A fitted model's guesses for materials that may not exist (not first-principles results).

NbAs (103) [I4_1md] deposited on CaGeN2 (001) [I-42d] was studied in ML-r2SCAN+rVV10 (remark: this method failed a lab check), where its work of interfacial separation equals 1.94 J/m^2.
Within ML-r2SCAN+rVV10, Imma MgB7(011) on Fm-3m Ba2MgWO6(110) (remark: this method failed a lab check) is found to have a work of interfacial separation of 1.62 J/m^2.
Within ML-r2SCAN+rVV10, MgSc2S4 (100) [Fd-3m] deposited on Ba2ZnSb2 (011) [Ibam] (remark: this method failed a lab check) is found to have a work of interfacial separation of 0.90 J/m^2.
Within ML-r2SCAN+rVV10, LiCl (100) [Fm-3m] deposited on Gd2Sn2O7 (110) [Fd-3m] (remark: this method failed a lab check) is found to have a work of interfacial separation of 0.53 J/m^2.
TaTe2 (20-1) [C2/m] deposited on CuGaS2 (101) [I-42d], fit 2 was studied in ML-r2SCAN+rVV10 (remark: this method failed a lab check), where its work of interfacial separation equals 0.31 J/m^2.
K2PtCl4 (111) [P4/mmm] deposited on MnIr (101) [P4/mmm] was studied in ML-r2SCAN+rVV10 (remark: this method failed a lab check), where its work of interfacial separation equals 1.15 J/m^2.
La2O2S (01-11) [P-3m1] deposited on SrSnO3 (010) [Pnma] was studied in ML-r2SCAN+rVV10 (remark: this method failed a lab check), where its work of interfacial separation equals 1.80 J/m^2.
BaAg5 (11-21) [P6/mmm] deposited on CdF2 (111) [Fm-3m], fit 3 was studied in ML-r2SCAN+rVV10 (remark: this method failed a lab check), where its work of interfacial separation equals 1.03 J/m^2.